# Properties predicted by machine learning

Task: estimate the ML-r2SCAN result for the (001) surface of Y3Al3In [Cmcm].
Answer: work function 3.64 eV

Q: What does ML-r2SCAN give for KNaLaTaO5 [P4/nmm] (at 300 K)?
A: The κL (isotopically pure) is 2.63 W/m-K.

Q: What does ML-r2SCAN+rVV10 with HSE06 band edges give for Au(111) on Y2Si2O7(110) (thortveitite structure)?
A: The n-type Schottky barrier height is 3.41 eV.

Task: estimate the ML-HSE06 result for interstitial H in CaAl4O7 [Cmcm] (remark: further charges may be stable).
Answer: (+1/0) defect level above the top of the valence band 4.44 eV